Formula  Symmetry  Case  Theory  Remark  Result
WN(10-10) on Zn3Mo2O9(001)  -  -  ML-r2SCAN+rVV10  this method failed a lab check  work of separation W_sep 1.00 J m-2
K4NiF6  P-42m  -  ML-r2SCAN+U and HSE06  -  static k value 5.82
Sr2V2O7  C2/m, no. 12  -  ML-r²SCAN  -  me* 4.3 mₑ
K2Li2HfSe4  C2/m  Li on K's site, in the growth that favours it most  ML-r2SCAN with HSE06 band edges  further charges may be stable  defect formation energy E^f for a mid-gap Fermi level 0.48 eV
Sr2Li9CoSi2O12  I-42m, no. 121  -  ML-r2SCAN, without spin-orbit coupling  -  me* 18.4 mₑ
HfSe2(0001) on SrTiO3(100)  -  -  ML-r2SCAN+rVV10  this method failed a lab check  work of separation W_sep 0.42 J m-2
SnSe(100) (Pnma)/GaAs(110)  -  -  ML-r2SCAN+rVV10 with HSE06 band edges  -  valence band offset of SnSe with respect to GaAs 0.04 eV
LaYSc2In4  R-3m, no. 166  -  ML-r²SCAN  -  intraband plasma frequency 3.34 eV
alpha-Al  -  dilute In impurity  ML-r²SCAN  -  solution energy E_sol (elemental solute reference) 0.82 eV
N2GaPb  P63/mmc  -  ML-r2SCAN, quasi-harmonic to first order  -  r2SCAN-calculated average linear thermal expansivity at T = 300 K 9.2 ppm/K
VH2(110)/CdO(100) interface  -  -  ML-r2SCAN+rVV10 with HSE06 band edges  this method failed a lab check  φBn -1.05 eV
La2PdIn  P4/mmm, no. 123  -  ML-r²SCAN  -  intraband plasma frequency 4.01 eV
bilayer TaMn2Te3  -  -  ML-r2SCAN+rVV10  this method failed a lab check  ideal work of separation 0.333 J m-2
AgMg(110) coating on Al2O3(0001) (corundum type)  -  -  ML-r2SCAN+rVV10  this method failed a lab check  work of separation W_sep 1.49 J m-2
a-SiO2/a-HfO2 (oxide layer: 50% Mg + 50% Po, 10.9×10¹⁴ cations/cm²)  -  -  ML-r²SCAN  a learned potential made the glass; this method failed a lab check; the HfO2 is largely crystalline  threshold voltage shift -0.691 V
HgCdTe (56.25% Hg)/CdSe on CdTe(001)  -  -  ML-HSE06 + SOC  this method failed a lab check  conduction band offset of CdSe with respect to Hg0.5625Cd0.4375Te 0.07 eV